Estimated by a model fitted to DFT

[ML-predicted HSE06] m-HfO2, Sr on the Hf sublattice paired with the B_Hf substitutional defect at nearest-neighbour distance: charge-neutral pair binding energy = 2 eV
[ML-estimated r2SCAN] SiC, Cu_int in the 0 charge state, 4H: activation energy for migration = 1.14 eV